According to ML-r²SCAN+rVV10 with HSE06 band edges, a Cu2CdSiTe4(001)/FeP2(101) heterostructure has a valence band lineup (film measured from the substrate) of 0.22 eV.
At the ML-r²SCAN+rVV10 with HSE06 band edges level, a NaF(100)/rhombohedral InSe(0001) heterostructure shows a valence band lineup (film measured from the substrate) of -2.86 eV.
At the ML-r²SCAN+rVV10 with HSE06 band edges level, a BaTe(100)/MoSe2(0001) heterostructure shows a valence band lineup (film measured from the substrate) of 0.56 eV.
According to ML-r²SCAN+rVV10 with HSE06 band edges, P42/nmc ZrO2(101) on P-4m2 AlInP2(100) [zincblende (110)] has a valence band lineup (film measured from the substrate) of -3.26 eV.
At the ML-r²SCAN+rVV10 with HSE06 band edges level, I41/amd TaBO4(110) on R-3m MgAl2Se4(0001) shows a valence band lineup (film measured from the substrate) of -4.17 eV.
At the ML-r²SCAN+rVV10 with HSE06 band edges level, a SnO(001)/ScN(100) heterostructure shows a valence band lineup (film measured from the substrate) of 0.01 eV.
According to ML-r²SCAN+rVV10 with HSE06 band edges, a cubic GeTe(100)/Bi2O2Se(101) heterostructure has a valence band lineup (film measured from the substrate) of 1.43 eV.
According to ML-r²SCAN+rVV10 with HSE06 band edges, a TeO3(01-12)/CuInSe2(110) heterostructure has a valence band lineup (film measured from the substrate) of -2.48 eV.
At the ML-r²SCAN+rVV10 with HSE06 band edges level, a NbRuSb(100)/NaF(100) heterostructure shows a valence band lineup (film measured from the substrate) of 5.39 eV.
According to ML-r²SCAN+rVV10 with HSE06 band edges, a XeF2(101)/Cu2ZnSnS4(001) heterostructure, fit 2 has a valence band lineup (film measured from the substrate) of -1.86 eV.
At the ML-r²SCAN+rVV10 with HSE06 band edges level, R-3m KErTe2(10-14) on C2/m As2Te3(100) (remark: 4f levels left out) shows a valence band lineup (film measured from the substrate) of 0.31 eV.
At the ML-r²SCAN+rVV10 with HSE06 band edges level, a ScNiSb(100)/K2PtS2(011) heterostructure shows a valence band lineup (film measured from the substrate) of 2.02 eV.
According to ML-r²SCAN+rVV10 with HSE06 band edges, a Gd2O3(110)/cubic CdS(110) heterostructure (remark: 4f levels left out) has a valence band lineup (film measured from the substrate) of -0.80 eV.
According to ML-r²SCAN+rVV10 with HSE06 band edges, a Gd2Ti2O7(110)/cubic NdAlO3(110) heterostructure (remark: 4f levels left out) has a valence band lineup (film measured from the substrate) of -0.51 eV.
At the ML-r²SCAN+rVV10 with HSE06 band edges level, a CuBr(110)/MnTiO3(01-12) heterostructure shows a valence band lineup (film measured from the substrate) of 0.90 eV.
At the ML-r²SCAN+rVV10 with HSE06 band edges level, a CdO(100)/Cu3NbSe4(110) heterostructure shows a valence band lineup (film measured from the substrate) of -0.87 eV.
According to ML-r²SCAN+rVV10 with HSE06 band edges, a Si3Ge(210) [diamond structure (310)]/Bi2SiO5(110) heterostructure has a valence band lineup (film measured from the substrate) of 2.66 eV.
According to ML-r²SCAN+rVV10 with HSE06 band edges, a hexagonal BN(0001)/KMgF3(100) heterostructure has a valence band lineup (film measured from the substrate) of 2.48 eV.
According to ML-r²SCAN+rVV10 with HSE06 band edges, a Rb2HgO2(001)/HgI2(001) heterostructure has a valence band lineup (film measured from the substrate) of 1.21 eV.
According to ML-r²SCAN+rVV10 with HSE06 band edges, a RbHoSe2(0001)/Nd2O3(0001) heterostructure (remark: 4f levels left out) has a valence band lineup (film measured from the substrate) of 4.47 eV.
At the ML-r²SCAN+rVV10 with HSE06 band edges level, C2/c LaNbO4(010) on P4/nmm BiOCl(001) shows a valence band lineup (film measured from the substrate) of 0.25 eV.
At the ML-r²SCAN+rVV10 with HSE06 band edges level, a t-ZrO2(001)/PbTe(100) heterostructure shows a valence band lineup (film measured from the substrate) of -3.88 eV.
At the ML-r²SCAN+rVV10 with HSE06 band edges level, a Sc2Te3(001)/CdSnP2(110) heterostructure shows a valence band lineup (film measured from the substrate) of 0.74 eV.
According to ML-r²SCAN+rVV10 with HSE06 band edges, Fm-3m HfO2(110) on I4/mmm SnF4(001) has a valence band lineup (film measured from the substrate) of 4.57 eV.
At the ML-r²SCAN+rVV10 with HSE06 band edges level, a BaSe(100)/t-ZrO2(101) heterostructure shows a valence band lineup (film measured from the substrate) of 2.55 eV.
According to ML-r²SCAN+rVV10 with HSE06 band edges, a La2SiO5(100)/CdP2(100) heterostructure has a valence band lineup (film measured from the substrate) of -2.47 eV.
At the ML-r²SCAN+rVV10 with HSE06 band edges level, a ZnSb(100)/rhombohedral Ga2O3(01-12) heterostructure shows a valence band lineup (film measured from the substrate) of 3.85 eV.
According to ML-r²SCAN+rVV10 with HSE06 band edges, an InGaSb2(112) [zincblende (110)]/GdTaO4(001) heterostructure (remark: 4f levels left out) has a valence band lineup (film measured from the substrate) of 4.23 eV.
According to ML-r²SCAN+rVV10 with HSE06 band edges, Fm-3m NaCl(100) on P4/nmm CaHBr(001) has a valence band lineup (film measured from the substrate) of -0.49 eV.
According to ML-r²SCAN+rVV10 with HSE06 band edges, a NaCl(100)/Cs2HgO2(001) heterostructure has a valence band lineup (film measured from the substrate) of -2.59 eV.
According to ML-r²SCAN+rVV10 with HSE06 band edges, P-3m1 ZrSe2(0001) on Immm Na2PtO2(001) has a valence band lineup (film measured from the substrate) of 0.12 eV.
According to ML-r²SCAN+rVV10 with HSE06 band edges, a TiPtGe(110)/LaCuOS(102) heterostructure has a valence band lineup (film measured from the substrate) of 0.88 eV.